Surrogate-model predictions

With ML-estimated r2SCAN, we obtain for the F interstitial carrying total charge +1 in SrTiO3 (tetragonal) a migration enthalpy of 1.68 eV.
Calculations on Re migration by the vacancy mechanism in Ga2O3 in C2/m (β-phase, on Ga's site, paired with a vacancy of Ga, charge -3) with surrogate HSE06 yield a diffusion barrier of 2.61 eV.
With ML-HSE, we obtain for the complex formed by a vanadium interstitial defect and a H interstitial defect in 2H-molybdenum(IV) sulfide in P6_3/mmc, No. 194 an E_bind for H_i (q = -1) + vanadium_i (q = +1) ⇌ (H_i-vanadium_i) (q = 0) (positive if bound) of 1.56 eV.
Calculations on Ni at an interstitial site and substitutional Si on the Al site on neighbouring sites in wurtzite AlN in P63mc with estimated HSE06 yield a binding energy with the Fermi level at mid-gap of 0.2 eV.
Calculations on one La atom in place of a host Hf atom next to In at a site normally held by Hf in monoclinic HfO2 with surrogate HSE06 yield a binding energy (positive if they attract) (Fermi level at mid-gap) of -0.06 eV.
With ML-predicted HSE06, we obtain for Ge on B's site next to interstitial N in hexagonal BN a binding energy (positive if they attract) (Fermi level at mid-gap) of 2.05 eV.
Calculations on a vacancy of Y next to interstitial C in bixbyite Y2O3 with estimated HSE06 yield an energy lowering upon pairing, v_Y(-3) + C_i(-1) → v_Y–C_i(-4) of -0.25 eV.
Calculations on a Ga atom occupying a Ge site paired with Mn substituting for Ge in quartz-type GeO2 with ML-estimated HSE06 (remark: shallow levels aren't counted) yield a (0/-1) level measured from the valence band maximum of 3.09 eV.
Calculations on Cu at a Ga site paired with substitutional Ti on the Ga sublattice in cubic GaAs with ML-predicted HSE06 yield a complex binding energy, Cu_Ga(-1) + Ti_Ga(+1) → Cu_Ga–Ti_Ga(0) of 0.38 eV.
Calculations on interstitial bromine diffusion in La2O3 in P-3m1 (hexagonal, charge -1) with ML-HSE06 yield a migration barrier of 0.84 eV.
Calculations on interstitial C next to interstitial Co in germanium with surrogate HSE06 yield a Fermi-level-dependent binding energy at the valence band's top of 0.6 eV.
Calculations on substitutional Cl on the Si site next to a single F atom replacing Si in 4H-SiC with estimated HSE06 yield a binding energy (attraction positive) for Cl_Si(+3) + F_Si(+1) → Cl_Si–F_Si(+4) of 0.22 eV.
Calculations on substitutional Ga on the P site in the first coordination shell of the S_P substitutional defect in zinc-blende InP with estimated HSE06 yield a binding energy at E_F = the conduction band's bottom of 0.55 eV.
With ML-estimated HSE06, we obtain for one N atom in an interstitial position adjacent to an extra Na atom between lattice sites in wurtzite GaN in P63mc a binding energy in the neutral charge state of 1.82 eV.
Calculations on one Ti atom in place of a host Zr atom adjacent to the Na_i defect in monoclinic ZrO2 in P21/c with ML-estimated HSE06 (remark: shallow levels aren't counted) yield a +2/+1 ionization level above the VBM of 0.3 eV.
With ML-predicted HSE06, we obtain for a nearest-neighbor pair of a vacant Zn site and Si in place of one Ga atom in crystalline InGaZnO4, with Ga and Zn ordered in rows a binding energy for Si_Ga(+1) + v_Zn(-2) → Si_Ga–v_Zn(-1) of 0.9 eV.
With ML-predicted HSE06, we obtain for a nearest-neighbor pair of a Li interstitial and S in place of one Si atom in Si-I a binding energy with the Fermi level at the conduction band's bottom of 0.78 eV.
Calculations on Zr substituting C and migrating via a C vacancy in charge state -2 in C (diamond-cubic) with ML-HSE06 yield a migration barrier of 8.8 eV.
Calculations on a strontium-on-silicon substitution adjacent to interstitial vanadium in sinoite (disilicon dinitride oxide) with ML-estimated HSE06 hybrid DFT (remark: shallow levels aren't counted) yield an Ec − ε(0/-) of 3.33 eV.
Calculations on the I_O-N_O pair in bixbyite In2O3 in Ia-3 with ML-estimated HSE06 yield a binding energy (attraction positive) for I_O(+1) + N_O(+1) → I_O–N_O(+2) of 0.46 eV.
With ML-estimated HSE06, we obtain for Sn migration by the interstitial mechanism in ZrSiO4 in I41/amd (zircon-type, charge +4) a migration energy of 1.33 eV.
With ML-estimated HSE06, we obtain for a complex of Fe at a Be site and Mg substituting for Be in wurtzite BeO a binding energy (positive if they attract) (Fe_Be(0) + Mg_Be(0) → Fe_Be–Mg_Be(0)) of 0.18 eV.
Calculations on Mg migration by the vacancy mechanism in Ag in Fm-3m (fcc, on Ag's site, paired with a vacancy of Ag) with estimated r2SCAN yield a diffusion barrier of 0.56 eV.
With surrogate HSE06, we obtain for Be in place of one Si atom next to Sn in place of one Si atom in beta-Si3N4 in P63/m an energy released by the reaction Be_Si(-2) + Sn_Si(-2) → Be_Si–Sn_Si(-4) of -1.39 eV.